Surrogate-model predictions

At the ML-predicted HSE06 level, the Li_i-N_i pair in monoclinic HfO2 in P21/c (remark: shallow levels aren't counted) shows a transition level above valence band (+4/+3) of 0.96 eV.

According to estimated HSE06, a complex of an interstitial Mn atom and In occupying one Si site at nearest-neighbour separation in diamond cubic Si (remark: shallow levels aren't counted) has a +1/0 thermodynamic level (from VBM) of 0.84 eV.

According to surrogate HSE06, Mg on Zr's site next to interstitial Cr in monoclinic ZrO2 in P21/c (remark: shallow levels aren't counted) has a transition level above valence band (-1/-2) of 4.48 eV.

At the ML-estimated HSE06 level, the Ti_Si-Cr_i complex in beta-SiC (remark: shallow levels aren't counted) shows a position of the +3/+2 level above the VBM of 0.16 eV.

At the ML-predicted DFT-HSE06 level, aluminum replacing gallium paired with vanadium in an interstitial position in alpha-GaN (remark: shallow levels aren't counted) shows a transition level above valence band (+3/+2) of 1.24 eV.

At the estimated HSE06 level, Al replacing a Si atom next to a H interstitial in α-quartz SiO2 in P3221 (remark: shallow levels aren't counted) shows a thermodynamic 0/-2 level above the valence band of 6.41 eV.